Surrogate-model predictions

Compound  Theory  Remark  Work of separation [J/m²]
Na(110)/PtCoO2(11−20)  surrogate r2SCAN+rVV10  this method has passed no lab check, and failed one on pairs that react  1.6
trigonal Sm2O2S(0001)/rock-salt TbN(100) interface  surrogate r2SCAN+rVV10  -  1.03
orthorhombic Cu2SnTe3(010)/hexagonal InGaO3(0001) interface  surrogate r2SCAN+rVV10  this method failed a lab check: work of separation  0.79
Zr(0001) on KBr(110) (rock salt structure)  surrogate r2SCAN+rVV10  this method failed a lab check: a work of adhesion's change between two substrates  0.73
P21/c MoO2(010) on C2/m TaAs2(20-1)  surrogate r2SCAN+rVV10  -  0.84
Fm-3m Cu(110) on Pm-3m Ba3SnO(110)  surrogate r2SCAN+rVV10  -  1.3
cubic Sc3InN(110)/bcc Mo(110) interface  surrogate r2SCAN+rVV10  -  2.7
tetragonal SrGa4(103)/cubic LaMg(100) interface  surrogate r2SCAN+rVV10  -  1.93